Estimated by a model fitted to DFT

ScGe(111) [Cmcm] on Zr5Si3(10-10) [P63/mcm] by ML-predicted r2SCAN+rVV10 => work of separation 3 J/m²
Pm-3m Ti3AlN(110) on R-3m LiCoO2(10-14) by ML-predicted r2SCAN+rVV10 (remark: this method failed a lab check: work of separation) => work of separation 3.91 J/m²
Ag2GeS3(110) [Cmc21] on InSb(100) [F-43m] by ML-predicted r2SCAN+rVV10 => work of separation 0.96 J/m²
Ca(001) on SrHfO3(001) (orthorhombic perovskite structure) by ML-predicted r2SCAN+rVV10 (remark: this method failed a lab check: a work of adhesion's change between two substrates) => work of separation 1.16 J/m²
Ta2B(001) [I4/mcm] on Sr2Ru3O10(10-1) [C2/m] by ML-predicted r2SCAN+rVV10 => work of separation 5.97 J/m²
BaPd(010) [Cmcm] on PtIn2(110) [Fm-3m] by ML-predicted r2SCAN+rVV10 => work of separation 1.41 J/m²
HfO2(110) [Fm-3m] on CuBSe2(101) [I-42d] by ML-predicted r2SCAN+rVV10 => work of separation 0.97 J/m²
Mo5Si3(110) [I4/mcm] on HfH2(112) [I4/mmm] by ML-predicted r2SCAN+rVV10 => work of separation 2.93 J/m²
Fm-3m Al(110) on P-62m TaN(10-10) by ML-predicted r2SCAN+rVV10 => work of separation 3.6 J/m²
Cmcm HfSi2(010) on I4/mmm In(001) by ML-predicted r2SCAN+rVV10 => work of separation 2.02 J/m²
I4/mcm CuAl2(101) on P-3m1 CaI2(0001) by ML-predicted r2SCAN+rVV10 (remark: this method failed a lab check: work of separation) => work of separation 0.2 J/m²
Na(111) [Im-3m] on TiN(100) [Fm-3m] by ML-predicted r2SCAN+rVV10 => work of separation 0.51 J/m²
GeTe(110) [Fm-3m] on CaB2O4(001) [Pbcn] by ML-predicted r2SCAN+rVV10 => work of separation 0.35 J/m²
P-3m1 ZrTe2(0001) on Cmcm Y3Ge4(001) by ML-predicted r2SCAN+rVV10 => work of separation 0.93 J/m²
C2/m CoGe(100) on P63/mmc Os(0001) by ML-predicted r2SCAN+rVV10 => work of separation 4 J/m²
Pm-3n Nb3Te(100) on P63/mmc Ti3SiC2(0001) by ML-predicted r2SCAN+rVV10 => work of separation 4.21 J/m²
LaGa2(10-12) [P6/mmm] on BeO2H2(011) [P212121] by ML-predicted r2SCAN+rVV10 (remark: this method failed a lab check: work of separation) => work of separation 0.94 J/m²
SrPd2(100) [Fd-3m] on Sb2Te(0001) [P-3m1] by ML-predicted r2SCAN+rVV10 => work of separation 1.51 J/m²
Sc3InN(100) [Pm-3m] on CdP2(010) [Pna21] by ML-predicted r2SCAN+rVV10 (remark: this method failed a lab check: work of separation) => work of separation 1.79 J/m²
ZrW2(100) [Fd-3m] on LuS(100) [Fm-3m] by ML-predicted r2SCAN+rVV10 => work of separation 2.78 J/m²
Mg2Si(110) [Fm-3m] on TbNiSb(110) [F-43m] by ML-predicted r2SCAN+rVV10 => work of separation 1.93 J/m²
Cmcm NiB(010) on P4/mmm BaNb4O6(001) by ML-predicted r2SCAN+rVV10 => work of separation 1.97 J/m²
R-3m RbNdSe2(10-11) on Cmcm SnSe(010) by ML-predicted r2SCAN+rVV10 => work of separation 0.26 J/m²
Ru(10-10) [P63/mmc] on InF3(11-20) [R-3c] by ML-predicted r2SCAN+rVV10 (remark: this method failed a lab check: work of separation) => work of separation 1.37 J/m²